Estimates, from a fitted model

In RbYV2O7 the ML-estimated average atomic volume is 16.45 Å³ at room temperature.
In SrGeAu the ML-estimated average atomic volume is 24.4 Å³ at room temperature.
In Na2In2SiO6 the ML-estimated average atomic volume is 12.99 Å³ at room temperature.
In VH3OF6 the ML-estimated average atomic volume is 12.12 Å³ at room temperature.
In Ca2YVW2O12 the ML-estimated average atomic volume is 12.37 Å³ at room temperature.
In Ho2AlRh5F24 the ML-estimated average atomic volume is 13.17 Å³ at room temperature.
In Ba3Sm4Fe6S6O9 the ML-estimated average atomic volume is 17.10 Å³ at room temperature.